Machine-learning estimates, not calculations

At the ML-r²SCAN level, P hopping between interstitial positions in zinc telluride (ZnTe) (-1 charge state) shows a migration barrier of 0.72 eV.
According to ML-r²SCAN, P hopping between interstitial positions in magnesium monoxide (MgO) (+1 charge state) has a migration barrier of 1.36 eV.
At the estimated r²SCAN level, Mn hopping between interstitial positions in orthorhombic disilicon dinitride oxide (+1 charge state) shows a migration barrier of 0.35 eV.
According to ML-estimated r²SCAN, Ag hopping between interstitial positions in elemental silicon (Si) (+2 charge state) has a migration barrier of 0.51 eV.
At the ML-HSE level, Zr hopping between interstitial positions in cadmium(II) telluride (CdTe) (neutral) shows a migration barrier of 1.15 eV.
According to ML-predicted HSE, P migration by the interstitial mechanism in AlAs (F-43m) (zinc-blende, charge +1) has a migration barrier of 0.77 eV.
At the ML-r²SCAN level, vacancy-mediated Se diffusion on the Si sublattice in orthorhombic nickel monosilicide shows a migration barrier of 1.64 eV.
At the ML-estimated r²SCAN level, In hopping between interstitial positions in 3C-carborundum (+1 charge state) shows a migration barrier of 1.73 eV.
According to ML-r²SCAN, Cu hopping between interstitial positions in bixbyite scandium(III) oxide (+2 charge state) has a migration barrier of 1.14 eV.
At the ML-r²SCAN level, H hopping between interstitial positions in bulk 2H-molybdenum(IV) sulfide (+1 charge state) shows a migration barrier of 0.53 eV.
According to surrogate r²SCAN, Sn migration by the interstitial mechanism in WS2 (P63/mmc) (bulk 2H, charge +4) has a migration barrier of 1.5 eV.
At the surrogate HSE level, Au hopping between interstitial positions in fluorite-type calcium difluoride (+3 charge state) shows a migration barrier of 2.18 eV.
At the estimated r²SCAN level, Sn hopping between interstitial positions in ordered zinc blende GaInAs2 (neutral) shows a migration barrier of 0.58 eV.
According to ML-predicted r²SCAN, As migration by the vacancy mechanism in HfO2 (Pca21) (polar orthorhombic, on O's site, paired with a vacancy of O, charge -1) has a migration barrier of 3.04 eV.
At the ML-r²SCAN level, vacancy-mediated Bi diffusion on the C sublattice in rock salt titanium(IV) carbide shows a migration barrier of 4.99 eV.
According to surrogate r²SCAN, Ar migration by the interstitial mechanism in ZnO (P63mc) (wurtzite, charge 0) has a migration barrier of 0.84 eV.
At the ML-estimated r²SCAN level, Co hopping between interstitial positions in rutile germanium oxide (+2 charge state) shows a migration barrier of 0.49 eV.
At the ML-r²SCAN level, vacancy-mediated Lu diffusion on the Zn sublattice in zinc blende ZnS (-1 charge state) shows a migration barrier of 1.58 eV.
At the ML-predicted HSE level, W migration by the interstitial mechanism in LiTaO3 (R3c) (rhombohedral, charge +2) shows a migration barrier of 2.36 eV.
At the surrogate r²SCAN level, Ni hopping between interstitial positions in bixbyite indium sesquioxide (+1 charge state) shows a migration barrier of 0.67 eV.
According to estimated r²SCAN, vacancy-mediated Sn diffusion on the N sublattice in titanium(III) nitride (TiN) has a migration barrier of 4.04 eV.
According to ML-estimated HSE, As hopping between interstitial positions in orthorhombic yttrium(III) fluoride (+5 charge state) has a migration barrier of 2.12 eV.
According to ML-estimated HSE, Pt hopping between interstitial positions in tetragonal tin(II) oxide (neutral) has a migration barrier of 0.82 eV.
At the ML-r²SCAN level, Ge migration by the vacancy mechanism in NiSi2 (Fm-3m) (fluorite-type, on Ni's site, paired with a vacancy of Ni) shows a migration barrier of 3.2 eV.